Estimated by a model fitted to DFT

Crystal	Space group	Case	Theory	Result
Sc2O3	Ia-3	Sb interstitial in charge state -1, bixbyite	ML-r2SCAN	hopping barrier for long-range diffusion 1.27 eV
SiC	P63mc	W interstitial with charge +4, 4H	surrogate r2SCAN	long-range migration barrier 2.07 eV
bulk 2H-WSe2	-	interstitial Fe atom in charge state +1	ML-predicted r2SCAN	migration barrier 0.88 eV
SnO2	P42/mnm	Mo_i in charge state +6, rutile	estimated HSE06	migration barrier 1.33 eV
zircon, ZrSiO4	-	-2 state of S in interstitial configuration	ML-estimated r2SCAN	migration energy 0.34 eV
ZnO	-	Ba substituting Zn and migrating via a Zn vacancy with charge -2, wurtzite	ML-HSE06	migration barrier 1.65 eV
ZnS	F-43m	interstitial Sb diffusion, zinc-blende, charge +3	ML-estimated HSE06	diffusion barrier 1.3 eV
ZrO2	P42/nmc	interstitial He [0], tetragonal	estimated r2SCAN	migration energy 1.3 eV
Al2O3	R-3c	Re hopping via vacancies, corundum, on Al's site, paired with a vacancy of Al, charge -2	estimated HSE06	kinetic barrier to long-range diffusion 2.9 eV
cubic BN	-	interstitially diffusing Be in the +2 charge state	ML-estimated r2SCAN	long-range migration barrier 1.57 eV